Neural-network predictions for real and hypothetical materials (not calculations):

With ML-r2SCAN+rVV10, we obtain for Ba2GeSe4 (space group C2/m, No. 12) a m_e* of 0.75 m₀. Calculations on K3GaS3 (space group C2/m) with ML-r2SCAN+rVV10 yield a m_e* of 0.38 m₀.